Machine-learning estimates, not calculations

θ-Al2O3 (C2/m), one Sc atom in place of a host Al atom with the Sb_Al substitutional defect as its nearest neighbour / ML-HSE06 (remark: shallow levels aren't counted) / 0/-2 thermodynamic level (from VBM) 6.1 eV
wurtzite AlN, Cr interstitial beside substitutional Sc on the Al sublattice / ML-predicted HSE06 (remark: shallow levels aren't counted) / position of the 0/-1 level above the VBM 5.22 eV
zinc-blende GaSb, interstitially diffusing Ta with charge +1 / ML-predicted r2SCAN / kinetic barrier to long-range diffusion 1.38 eV
silicon, interstitial K beside Sb in place of one Si atom / ML-estimated HSE06 / complex binding energy, Sb_Si(+1) + K_i(+1) → Sb_Si–K_i(+2) -0.35 eV
wurtzite ZnO (P63mc), one Na atom in place of a host Zn atom with Be on the Zn sublattice as its nearest neighbour / ML-HSE06 (remark: shallow levels aren't counted) / E(0/-1) − E_VBM 0.81 eV
wurtzite BeO, complex of lithium in place of one beryllium atom and interstitial chromium / ML-predicted HSE06 / stabilization energy of the pair in Li_Be(-1) + Cr_i(+2) → Li_Be–Cr_i(+1) 1.96 eV
bixbyite In2O3, substitutional P on the O sublattice diffusing with a O vacancy in charge state +1 / ML-estimated r2SCAN / migration energy 2.34 eV
ZrO2, interstitial Ru, q = +3, tetragonal / estimated r2SCAN / migration barrier 2.45 eV
InGaZnO4 (P2/m), Ag_Zn-Mg_Zn pair, an ordered alloy / ML-HSE06 / complex binding energy, Ag_Zn(+1) + Mg_Zn(0) → Ag_Zn–Mg_Zn(+1) 0.03 eV
diamond-cubic Ge (Fd-3m), Al_Ge-W_Ge pair / ML-estimated HSE06 / binding energy associated with Al_Ge(-1) + W_Ge(+2) → Al_Ge–W_Ge(+1) 0.79 eV
4H-SiC, substitutional S on the Si site and Co at an interstitial site on neighbouring sites / surrogate HSE06 / complex binding energy, S_Si(0) + Co_i(0) → S_Si–Co_i(0) 1.21 eV
ZB InP, nearest-neighbour pair of Ca at a site normally held by In and Zn on the In sublattice / ML-estimated HSE06 / binding energy (positive if they attract) (Ca_In(-1) + Zn_In(-1) + 2 h⁺ → Ca_In–Zn_In(0)) 0.13 eV
β-Ga2O3 (C2/m), Mo in place of one Ga atom next to a Zr atom occupying a Ga site / ML-estimated HSE06 / Fermi-level-dependent binding energy at the host's own trapped hole's level -1.79 eV
rhombohedral LaAlO3 (R-3c), F_O substitutional defect immediately neighbouring the Ag_Al substitutional defect / ML-estimated HSE06 / E_B (neutral) 5.07 eV
ZrSiO4, S in interstitial configuration in charge state 0, zircon-type / ML-estimated r2SCAN / activation energy for migration 0.37 eV
bulk hexagonal BN, Cl_N-Li_i complex / ML-HSE06 / binding energy of the complex formed via Cl_N(0) + Li_i(+1) → Cl_N–Li_i(+1) 1.76 eV
wurtzite GaN, substitutional F on the N site paired with one Cl atom in place of a host N atom at nearest-neighbour distance / ML-HSE06 / binding energy for Cl_N(+2) + F_N(0) → Cl_N–F_N(+2) 0.76 eV
zinc-blende ZnS, vacant Zn site beside a P atom occupying a Zn site / ML-estimated HSE06 (remark: shallow levels aren't counted) / CBM-referenced depth of ε(+1/-1) 2.72 eV
SiGe, ordered as zinc blende (the real alloy is random), nearest-neighbour pair of a single Na interstitial and the P_Ge substitutional defect / surrogate HSE06 / equilibrium binding energy at mid-gap -0.41 eV
Ir (Fm-3m), P_Ir–V_Ir pair, fcc / ML-r2SCAN / activation energy for migration 1.59 eV
C (Fd-3m), Si substituting for C as a nearest neighbour of Sn substituting for C / ML-estimated HSE06 / energy released by the reaction Si_C(0) + Sn_C(0) + 2 h⁺ → Si_C–Sn_C(+2) -1.79 eV
rutile TiO2, Ge on Ti's site next to Mn on Ti's site / estimated HSE06 / binding energy (positive if they attract) (Ge_Ti(0) + Mn_Ti(-1) → Ge_Ti–Mn_Ti(-1)) -0.02 eV
rutile GeO2, Ta at a site normally held by Ge paired with the Ge monovacancy at nearest-neighbour distance / ML-estimated HSE06 / complex binding energy, Ta_Ge(+1) + v_Ge(0) → Ta_Ge–v_Ge(+1) 0.94 eV
α-quartz SiO2, Al on Si's site next to Ba on Si's site / surrogate HSE06 (remark: shallow levels aren't counted) / transition level above valence band (-2/-3) 4.79 eV
monoclinic HfO2 (P21/c), substitutional Ta on the Hf site adjacent to Ti at a site normally held by Hf / ML-HSE06 / binding energy (positive if they attract) (between neutral defects) 1.16 eV
In0.5Ga0.5As, with In and Ga in alternate (001) planes (the real alloy is mostly random), Mo on In's site next to Nb on In's site / ML-HSE06 / Fermi-level-dependent binding energy at mid-gap 0.09 eV
zinc-blende GaAs, single Fe interstitial next to a single Be atom replacing Ga / ML-HSE06 / binding energy (positive if they attract) (Be_Ga(-1) + Fe_i(+1) → Be_Ga–Fe_i(0)) 0.53 eV
CaF2 (Fm-3m), C_Ca-Zn_Ca complex / ML-estimated HSE06 / binding energy for C_Ca(+2) + Zn_Ca(+1) → C_Ca–Zn_Ca(+3) 0.41 eV
Si2N2O (Cmc21), C_O-Ti_Si pair / ML-predicted HSE06 / pair binding energy for a Fermi level at the conduction band's bottom -1.83 eV
rutile SnO2, F-on-O substitution and Mg occupying one Sn site on neighbouring sites / ML-estimated HSE06 / complex binding energy with E_F at mid-gap 1.47 eV
cuprite Cu2O, interstitial Mo atom in the +2 charge state / estimated r2SCAN / kinetic barrier to long-range diffusion 0.83 eV
tetragonal SrTiO3, gallium atom occupying a titanium site next to a Co_i interstitial / estimated HSE06 / energy lowering upon pairing, Ga_Ti(-1) + Co_i(+2) → Ga_Ti–Co_i(+1) 0.29 eV